Machine-learning estimates, not calculations

monoclinic HfO2, (Nb(Hf) + C(i)) complex / ML-predicted hybrid DFT (HSE06) (remark: shallow levels aren't counted) / (3+/5+) CTL above the VBM 2.54 eV
gallium arsenide (GaAs), (Cr(i) + H(i)) complex / surrogate hybrid DFT (HSE06) / complex binding energy (Cr(i)^+ + H(i)^- ⇌ (Cr(i)-H(i))^0, energy cost of separating the pair) 1.18 eV